Rough figures, taken from calculations and perturbed at random

monoclinic HfO2, nearest-neighbour configuration of a vacancy on the Hf sublattice and interstitial Li by approximate HSE06 (remark: the host may rearrange around v_Hf–Li_i(+2); a lower state of v_Hf–Li_i(+2) may be missing; v_Hf(+1) can rearrange into a lower defect; the host may rearrange around v_Hf(+1); a lower state of v_Hf(+1) may be missing) => reaction energy gain for v_Hf(+1) + Li_i(+1) → v_Hf–Li_i(+2) 1.41 eV
corundum (Al2O3), Cl_O-Si_Al complex by approximate HSE06 => binding energy of the pair in charge state +2 -0.63 eV
HfZrO4 (space group Pc), Ga on the Hf sublattice immediately neighbouring the Y-on-Zr substitution, an ordered alloy by approximate HSE06 (remark: Ga_Hf–Y_Zr(-4) can rearrange into a lower defect; some electrons of Ga_Hf–Y_Zr(-4) may be the host's own; the host may rearrange around Ga_Hf–Y_Zr(-4)) => transition level above valence band (-2/-4) 6.1 eV